Sr2TaInRhW4 [P4/mmm] by ML-r2SCAN => universal anisotropy index 1.4
BaNd3Ga2Ge6Rh4 [Pmm2] by ML-r2SCAN => cohesive energy with spin-orbit coupling 4.8 eV/atom